* cubic SrS (100)/orthorhombic K$_{2}$S$_{3}$ (010) interface: ML-r2SCAN+rVV10 (remark: this method failed a lab check) ideal work of separation (W$_{sep}$) 0.48 J/m2
* I4/mmm Sr2ZnN2(101) on Fd-3m Si(111): ML-r2SCAN+rVV10 (remark: this method failed a lab check) ideal work of separation (W$_{sep}$) 1.65 J/m2
* cubic Li$_{2}$Te (111)/monoclinic SrBi$_{2}$O$_{4}$ (100) interface: ML-r2SCAN+rVV10 (remark: this method failed a lab check) ideal work of separation (W$_{sep}$) 0.42 J/m2
* orthorhombic W$_{2}$C (010)/tetragonal BaTe$_{3}$ (101) interface: ML-r2SCAN+rVV10 (remark: this method failed a lab check) ideal work of separation (W$_{sep}$) 2.52 J/m2
* hexagonal Os (0001)/orthorhombic Sr$_{2}$GeSe$_{4}$ (010) interface: ML-r2SCAN+rVV10 (remark: this method failed a lab check) ideal work of separation (W$_{sep}$) 1.29 J/m2
* cubic BAs (111)A/orthorhombic TlI (010) interface: ML-r2SCAN+rVV10 (remark: this method failed a lab check) ideal work of separation (W$_{sep}$) 0.66 J/m2
* rhombohedral KHoS$_{2}$ (10$\bar{1}$4)/cubic LaPb$_{3}$ (100) interface: ML-r2SCAN+rVV10 (remark: this method failed a lab check) ideal work of separation (W$_{sep}$) 0.88 J/m2
* trigonal MgI$_{2}$ (0001)/orthorhombic AlGaN$_{2}$ (100) [wurtzite (11-20)] interface: ML-r2SCAN+rVV10 (remark: this method failed a lab check) ideal work of separation (W$_{sep}$) 0.30 J/m2
* cubic YNiBi (110)/cubic TiN (100) interface: ML-r2SCAN+rVV10 (remark: this method failed a lab check) ideal work of separation (W$_{sep}$) 1.41 J/m2
* monoclinic HfS$_{3}$ (001)/hexagonal PtSn (10$\bar{1}$0) interface: ML-r2SCAN+rVV10 (remark: this method failed a lab check) ideal work of separation (W$_{sep}$) 0.45 J/m2
* cubic BaS (100)/orthorhombic MgSiN$_{2}$ (100) interface, coincidence cell 2: ML-r2SCAN+rVV10 (remark: this method failed a lab check) ideal work of separation (W$_{sep}$) 0.88 J/m2
* hexagonal Ti (10$\bar{1}$0)/cubic Li$_{3}$NbO$_{4}$ (110) interface: ML-r2SCAN+rVV10 (remark: this method failed a lab check) ideal work of separation (W$_{sep}$) 2.26 J/m2
* orthorhombic NbB (001)/cubic Na$_{2}$O (111) interface: ML-r2SCAN+rVV10 (remark: this method failed a lab check) ideal work of separation (W$_{sep}$) 1.31 J/m2
* tetragonal CaMoO$_{4}$ (101)/cubic Si (100) interface, coincidence cell 2: ML-r2SCAN+rVV10 (remark: this method failed a lab check) ideal work of separation (W$_{sep}$) 0.92 J/m2
* orthorhombic YGe$_{3}$ (010)/orthorhombic RuP$_{2}$ (101) interface: ML-r2SCAN+rVV10 (remark: this method failed a lab check) ideal work of separation (W$_{sep}$) 2.88 J/m2
* cubic Li (100)/hexagonal Co (0001) interface: ML-r2SCAN+rVV10 (remark: this method failed a lab check) ideal work of separation (W$_{sep}$) 2.15 J/m2